Compound; Symmetry; System; Method; Remark; Result
1L BiOCl/Bi(0001) interface; -; -; ML-r2SCAN+rVV10; -; unrelaxed work of separation W_sep 0.26 J/m^2
NaAl2Cd2SiAs5; Ima2, No. 46; -; ML-r2SCAN and r2SCAN+rVV10; -; static k value 14.3
ordered Sn0.875Ge0.125O2; Immm, No. 71; nitrogen substitutional on oxygen, under the most favorable growth conditions for the defect; ML-r2SCAN with HSE06 band edges; further charges may be stable; defect formation energy E^f for a mid-gap Fermi level 2.75 eV
Li4GaHg5Br7; P3m1, No. 156; -; ML-r2SCAN+rVV10; -; electron effective mass m* 0.44 m₀